Crystal  Space group  Case  Theory  Formation energy of a close antisite pair [eV]
YSc4Al5  P4/mmm  Sc and Y on each other's sites, charge: 0  ML-r²SCAN  0.12
Co2HfSc  Fm-3m  Sc_Hf + Hf_Sc antisite pair, charge: 0  ML-r²SCAN  0.32
KLaCr2O8  P21/c  La_K + K_La antisite pair, charge: 0  ML-r²SCAN  1.36
CuAu3  Pm-3m  Au_Cu + Cu_Au antisite pair, charge: 0  ML-r²SCAN  0.17
Rh3Bi4  C2/m  Bi and Rh on each other's sites, charge: 0  ML-r²SCAN  2.67
CuNb2O6  P21/c  Cu_Nb + Nb_Cu antisite pair, charge: 0  ML-r2SCAN+U  1.28
KLiTe  P4/nmm  K_Li + Li_K antisite pair, charge: 0  ML-r²SCAN  1.77
Cr3AsMg  R-3m  As_Cr + Cr_As antisite pair, charge: 0  ML-r²SCAN  2.59
Sm3ZnO7  P-1  Zn and Sm on each other's sites, charge: 0  ML-r²SCAN  1.63
Gd3Ir2Te  Fmm2  Ir_Gd + Gd_Ir antisite pair, charge: 0  ML-r²SCAN  3.94
Nb3As  Pm-3n  Nb_As + As_Nb antisite pair, charge: 0  ML-r²SCAN  2.49
Ti3V9Ga3Ge  P2/c  Ge_Ti + Ti_Ge antisite pair, charge: 0  ML-r²SCAN  0.55